Rb6Ta2ZnO9 (space group #2) / ML-DFT (r2SCAN) (remark: without LO-TO splitting) / top optical phonon: 853 cm-1
YSb deposited on BeTe(110) / ML-r2SCAN with HSE06 band edges (remark: this method failed a lab check) / electron barrier: 1.46 eV
melt-quenched amorphous HfO₂-Ta₂O₅-BaO (24.2 mol% Ta₂O₅ and 9.9 mol% BaO, balance HfO₂) / ML-r2SCAN+rVV10 (remark: a learned potential made the glass) / density: 8.43 g/cm³
ZnNiCr4Se8 (space group #216) / ML-DFT (r2SCAN) / energy of formation: -0.77 eV/atom
ZnAu2O4 (space group Fddd) / ML-DFT (r2SCAN) / estimated band gap: 1.30 eV
Y6FeHf2 (space group P-62m) / ML-DFT (r2SCAN) / bulk modulus: 53 GPa
CdZnTe2(100) [zincblende (110)] on a Nb2Se3(10-1) substrate / ML-r2SCAN+rVV10 (remark: this method failed a lab check) / work of separation: 0.29 J/m²
ScHfSnC (space group #186) / ML-DFT (r2SCAN) / plasma energy in r2SCAN: 4.10 eV
Tl2SnSb2S6 (space group #147) / ML-r2SCAN+rVV10 / energy of formation: -0.41 eV/atom
SiNi4Ge7Pd28 (space group #8) / ML-r2SCAN, quasi-harmonic to first order / mean linear thermal expansion at 300 K by r2SCAN: 13.1 10⁻⁶/K
amorphous As28Ga31Se41 / ML-DFT (r2SCAN) (remark: a learned potential made the glass) / static dielectric constant: 12.9
NiS(11-20) on a NaH(100) substrate / ML-r2SCAN+rVV10 (remark: this method failed a lab check) / work of separation: 0.51 J/m²